Machine-learning estimates, not calculations

[ML-predicted HSE06] cubic InP (space group No. 216), carbon dopant on a phosphorus site paired with a tungsten dopant on an indium site: binding energy Eb (C_{P}^{-} + W_{In}^{+} ⇌ (C_{P}–W_{In})^{0}, energy released on pairing) = 0.54 eV
[estimated HSE06] CaF2 (space group Fm-3m), Cl on F's site next to interstitial Cr (remark: shallow levels aren't counted): ε(0/−) − Ev = 8.62 eV
[ML-estimated HSE06] zinc-blende GaAs (space group F-43m), Y on Ga's site next to interstitial Mn: binding energy Eb (neutral pair from neutral constituents, energy released on pairing) = 0.18 eV
[surrogate HSE06] c-In2O3, arsenic dopant on an oxygen site paired with a lanthanum dopant on an indium site: binding energy Eb (As_{O}^{+} + La_{In}^{0} ⇌ (As_{O}–La_{In})^{+}, energy released on pairing) = 0.23 eV
[ML-HSE06] wurtzite BeO (space group No. 186), beryllium vacancy paired with vanadium at an interstitial site (remark: shallow levels aren't counted): ε(0/−) − Ev = 6.1 eV
[ML-estimated HSE06] 2H-WS2 (space group P63/mmc), Ba on W's site next to C on S's site: binding energy Eb (Ba_{W}^{0} + C_{S}^{0} + h⁺ ⇌ (Ba_{W}–C_{S})^{+}, energy released on pairing) = 1.59 eV
[ML-predicted HSE06] monoclinic ZrO2 (space group P21/c), Cl on O's site next to Mo on Zr's site: binding energy Eb (neutral pair from neutral constituents, energy released on pairing) = 1.05 eV
[ML-predicted HSE06] zincblende GaSb (space group No. 216), oxygen dopant on an antimony site paired with a zinc dopant on a gallium site (remark: shallow levels aren't counted): ε(0/2−) − Ev = 0.7 eV
[ML-predicted r2SCAN] Mo1 S2 (space group No. 194), tellurium hopping between interstitial positions, bulk 2H, +2 charge state: migration barrier = 1.18 eV
[surrogate HSE06] wurtzite AlN (space group P63mc), Hf on Al's site next to Na on Al's site: binding energy Eb (p-type limit, EF = Ev, energy released on pairing) = -0.05 eV
[ML-estimated HSE06] Ga1 In1 O4 Zn1 (space group No. 10), beryllium dopant on an indium site paired with a lanthanum dopant on a zinc site, chemically ordered alloy: binding energy Eb (p-type limit, EF = Ev, energy released on pairing) = 0.37 eV
[ML-predicted HSE06] zinc-blende SiGe (space group F-43m), Pt on Si's site next to interstitial Cu, an ordered alloy (remark: shallow levels aren't counted): ε(0/−) − Ev = 0.71 eV
[ML-HSE06] α-quartz SiO2, sodium at an interstitial site paired with the silicon self-interstitial (remark: shallow levels aren't counted): ε(3+/+) − Ev = 3.28 eV
[estimated r2SCAN] F3 Y1 (space group No. 62), beryllium hopping between interstitial positions, orthorhombic, +2 charge state: migration barrier = 1 eV
[ML-r2SCAN] O2 Ti1 (space group No. 136), vacancy-mediated phosphorus diffusion on the oxygen sublattice, rutile, +1 charge state: migration barrier = 1.67 eV
[estimated HSE06] diamond cubic Si (space group No. 227), substitutional niobium dopant paired with vanadium at an interstitial site: binding energy Eb (Nb_{Si}^{+} + vanadium_{i}^{+} ⇌ (Nb_{Si}–vanadium_{i})^{2+}, energy released on pairing) = 0.23 eV